# ML estimates for possibly hypothetical materials

Compound; Symmetry; Theory; Result
Ni9RuZn2; #123; ML-r²SCAN; Drude plasma frequency 4.10 eV
YScSn4Ga2; #216; ML-r²SCAN; Drude plasma frequency 5.24 eV
In4CoSn3Te4; Amm2; ML-r2SCAN+rVV10; Drude plasma frequency 2.42 eV
ScNiGa3; #62; ML-r²SCAN; Drude plasma frequency 3.74 eV
Ni2Ir; #71; ML-r²SCAN; Drude plasma frequency 5.70 eV
Fe3Ni4Ir3; #87; ML-r²SCAN; Drude plasma frequency 3.35 eV
La3Pd4Ga7; #12; ML-r²SCAN; Drude plasma frequency 3.19 eV
CaInGa4; P6/mmm; ML-r²SCAN; Drude plasma frequency 6.66 eV
Sc2MnCuC; P4/mmm; ML-r²SCAN; Drude plasma frequency 3.18 eV
Mg3RhSn3; #194; ML-r²SCAN; Drude plasma frequency 4.10 eV
LaSi2; #164; ML-r²SCAN; plasma energy ħω_p (r2SCAN) 5.28 eV
Y3Cu7Zn2; #166; ML-r²SCAN; Drude plasma frequency 4.15 eV
La3Ta6CrMo5; #44; ML-r²SCAN; Drude plasma frequency 2.81 eV
Fr2NaCdF6; #225; ML-r²SCAN; Drude plasma frequency 0.81 eV
La12PdSi5; Immm; ML-r²SCAN; Drude plasma frequency 1.45 eV
Hf5Ru4Au; #123; ML-r²SCAN; Drude plasma frequency 3.74 eV
Ti3W2Zn; #123; ML-r²SCAN; Drude plasma frequency 4.63 eV
Pd3CrSe4; #215; ML-r²SCAN; Drude plasma frequency 2.62 eV
PdPtTe3; #11; ML-r2SCAN+rVV10; Drude plasma frequency 3.28 eV
La2PtIn3; #166; ML-r²SCAN; Drude plasma frequency 4.05 eV
Rb2Li3Cr5Te10; #215; ML-r2SCAN+rVV10; Drude plasma frequency 0.97 eV
Zr3Fe8RuC8; P4/mmm; ML-r²SCAN; Drude plasma frequency 2.25 eV
A15 V3Co; -; ML-r²SCAN; Drude plasma frequency 3.42 eV
Mn3Cd4FeCo3Ni4; #123; ML-r²SCAN; Drude plasma frequency 4.92 eV
Ni2Pd2Cu; #139; ML-r²SCAN; Drude plasma frequency 6.04 eV
TiB6; #221; ML-r²SCAN; Drude plasma frequency 5.95 eV
YMo2Al4; #139; ML-r²SCAN; Drude plasma frequency 3.58 eV
La3Zn4Be2; #12; ML-r²SCAN; Drude plasma frequency 3.22 eV
Sr3Ti6Zn3Mo; #1; ML-r²SCAN; Drude plasma frequency 1.61 eV
Ga4Te; #87; ML-r²SCAN; Drude plasma frequency 7.89 eV
Sr3LaZrZn4Ga3; #99; ML-r²SCAN; Drude plasma frequency 3.09 eV
Sr2Pd3Ga5; #72; ML-r²SCAN; Drude plasma frequency 3.35 eV